ML-r2SCAN+U predicts that Rb2NiF6 (rubidium nickel fluoride) in Fm-3m, cubic has a universal anisotropy index of 0.3. ML-r2SCAN+rVV10 shifted to the HSE06 gap predicts that PrHBr2 in P6_3/mmc, hexagonal (remark: 4f levels left out) has a predicted onset above band gap of 0.17 eV. ML-r²SCAN predicts that CoGe4 (cobalt germanide) in P6/mmm, hexagonal has a width of hyperbolic range of 0.00 eV. ML-r2SCAN+rVV10 gives Mn2SiTe4 in C2/m, monoclinic an elastic constant (C11) of 71 GPa. ML-r2SCAN+rVV10 predicts that a (10-14) slab of Mg3Bi2Te6 (magnesium bismuth telluride) in R-3m, rhombohedral has a predicted gap at face of 0.9 eV. ML-r²SCAN gives MnRu4ZnTi2 intermetallic in P4/mmm, tetragonal a bulk over shear modulus of 2.1. ML-r2SCAN+rVV10 shifted to the HSE06 gap predicts that RbBaSi2Br3N8 in P-1 has a direct absorption at 589 nm of 0 per μm. ML-r²SCAN predicts that RaO3 (radium oxide) in Aea2, orthorhombic has a longitudinal sound speed of 3.5 km/s. ML-r2SCAN+rVV10 gives amorphous Si0.45Pb0.4La0.1Sr0.05O1.5 (remark: a learned potential made the glass) a mean coordination of the cations of 4.8. ML-r2SCAN shifted to the HSE06 gap predicts that Cu2YVO6 (copper yttrium vanadium oxide) in P6_3cm, hexagonal has a refractive index at long wavelengths of 2.1. ML-r2SCAN+rVV10 predicts that C10H14CuP2O6S in P-1, triclinic has a net magnetic moment of 0.00 μB per atom. ML-r²SCAN gives Al3S4 (aluminum sulfide) in Fd-3m, cubic a Debye temperature of 453 K. ML-r2SCAN+rVV10 with HSE06 band edges predicts that a hexagonal SrAg5 (0001)/orthorhombic La4O4Se3 (100) stack (remark: this method failed a lab check) has a hole barrier of 1.7 eV. ML-r²SCAN predicts that ScTi2Mn intermetallic in C2/m, monoclinic has a unscreened plasma energy of free electrons of 2.4 eV. ML-r²SCAN predicts that Ca4Ga3Ge (calcium gallium germanide) in Pmm2, orthorhombic has a reflectance (450 nm) of 44 %. ML-PBEsol predicts that Li7Ho2In4B6 (lithium holmium indium boride) in P4/mbm, tetragonal has a states at Fermi level of 0.26 per eV per atom.